# Predictions of a model fitted to DFT for known or invented materials

[ML-G0W0 with spin-orbit coupling] KSr4SiS4 (Pban): estimated band gap = 2.00 eV
[ML-r2SCAN meta-GGA] alumina–Nb3Pt interface (remark: a learned potential made the glass): unrelaxed work of separation = 2.56 J/m^2
[ML-r2SCAN+rVV10 with HSE06 band edges] cubic silver (111) contact on cubic calcium selenide (100), fit 2 (remark: this method failed a lab check): barrier height ΦBn = 0.97 eV
[ML-HSE06 hybrid DFT] monoclinic Ca3Cu2P4Sr (P21/m, #11): estimated band gap = 0.00 eV